Estimates, from a fitted model

Columns: ML-estimated E_g [electronvolts]; ML-estimated formation enthalpy [eV per atom]; ML-estimated compression modulus [GPa]
Sr2Mn2(SeO5)3 | 2.37 -1.71 59
Al$_{0.8}$In$_{1.2}$GeTe | 1.13 -0.30 51
La$_{1.51}$Ti$_{0.49}$N$_{0.66}$O$_{2.28}$ | 2.17 -3.20 130
Li4Al4Ge19 | 0.74 -0.11 60
SnBi$_{0.06}$Br$_{1.94}$ | 2.88 -0.83 19
NdAlMgO$_{4}$ [R$\bar{3}$m, No. 166] | 5.77 -3.50 170
Tm(HF)(AuF$_{4}$)$_{2}$F | 3.52 -2.06 24
NbAgGe2O7 | 3.24 -1.96 90